Approximate values: calculated results with some random noise added.

Here the metastable double donor level (1+/2+) above Ev for a H–P defect pair (Hᵢ–P(Si)) in 4H-SiC is given by approximate HSE as 1.85 eV.
Method: approximate HSE; property: metastable acceptor level (1-/0) above Ev; structure: H in an interstitial position (Hᵢ) in 3C-GaP; value: about 0.6 eV.
In the case of a vacancy–Mg defect pair (VSc–MgSc) in cubic Sc₂O₃, the metastable double acceptor level (2-/1-) above Ev from approximate r²SCAN is 1.15 eV.
The table lists the approximate HSE metastable double acceptor level (2-/1-) above Ev for a Si–Al defect pair (SiN–AlSi) in β-Si₃N₄ (P6₃/m, #176) as about 3.8 eV.
[approximate r²SCAN] The metastable double acceptor level (2-/1-) above Ev for a H–Ge defect pair (Hᵢ–Ge(Al)) in wurtzite AlN (P6₃mc, #186) is 4.3 eV.
Here the metastable double donor level (1+/2+) above Ev for a H–Cl defect pair (Hᵢ–Cl(S)) in tungstenite (WS₂) (P6₃/mmc, #194) is given by approximate HSE as about 0.29 eV.
The short answer is that the approximate r²SCAN metastable double donor level (1+/2+) above Ev for F on O's site next to a vacancy of O in α-quartz GeO2 (P3121) is 0.32 eV.
At the approximate r²SCAN level, the metastable donor level (0/1+) above Ev for Zn on In's site next to a vacancy of P in zinc-blende InP (F-43m) is about -0.29 eV.
Modelling a Sc–Sc defect pair (ScHf–ScHf) in Hf1 O4 Zr1 (Pc, #7, ordered alloy phase) with approximate r²SCAN, one finds that the metastable double acceptor level (2-/1-) above Ev is about 0.3 eV.
At the approximate HSE level, the metastable triple donor level (2+/3+) above Ev for N on O's site next to Nb on Hf's site in monoclinic HfO2 (P21/c) is 1.26 eV.
